| Crystal | Method | Remark | Effective metal work function [eV] |
|---|---|---|---|
| Tc3Y on amorphous Al2O3 with 2 O/nm² between them | ML-r²SCAN | a learned potential made the glass; this method failed a lab check | 3.61 |
| a-HfO2 with a crystalline WZrN2 overlayer | ML-r²SCAN | a learned potential made the glass; this method failed a lab check | 4.37 |
| Re3La on amorphous HfO2 | ML-r²SCAN | a learned potential made the glass; this method failed a lab check | 3.38 |
| a-Al2O3 with a LuRu overlayer, with 7 O/nm² at the interface | ML-r²SCAN | a learned potential made the glass; this method failed a lab check | 3.86 |
| Pt3Ga on amorphous Al2O3 | ML-r²SCAN | a learned potential made the glass; this method failed a lab check | 5.01 |
| RuPb on amorphous ZrO2 | ML-r²SCAN | a learned potential made the glass; this method failed a lab check | 4.21 |
| crystalline HfScPt2 on amorphous HfO2 with 4.5 O/nm² between them | ML-r²SCAN | a learned potential made the glass; this method failed a lab check | 3.87 |
| a-SiO2 with a crystalline W3Mo overlayer | ML-r²SCAN | a learned potential made the glass; this method failed a lab check | 4.27 |